{"formula": "trigonal Sn₂SiS₆", "sg": "P3̄1m", "xc": "ML-r2SCAN+rVV10", "modulus of rigidity (G) [GPa]": 23.8}
{"formula": "tetragonal MnPd₉Sn₂", "sg": "P4/mmm", "xc": "ML-DFT (r2SCAN)", "modulus of rigidity (G) [GPa]": 51}
{"formula": "orthorhombic GdTi₂AlC₂", "sg": "Cmcm", "xc": "ML-DFT (r2SCAN)", "modulus of rigidity (G) [GPa]": 93}
{"formula": "orthorhombic Au₃MoB₄", "sg": "Imm2", "xc": "ML-DFT (r2SCAN)", "modulus of rigidity (G) [GPa]": 62}
{"formula": "orthorhombic SrGa₂Y₄", "sg": "Cmmm", "xc": "ML-DFT (r2SCAN)", "modulus of rigidity (G) [GPa]": 27.0}
{"formula": "Hg3Co3Pt2", "sg": "R-3m", "xc": "ML-DFT (r2SCAN)", "modulus of rigidity (G) [GPa]": 28.3}
{"formula": "LaYAl8Zn2Cu2Pd4", "sg": "P3m1", "xc": "ML-DFT (r2SCAN)", "modulus of rigidity (G) [GPa]": 56}
{"formula": "monoclinic La₂Te₄O₁₁", "sg": "C2/c", "xc": "ML-DFT (r2SCAN)", "modulus of rigidity (G) [GPa]": 30.1}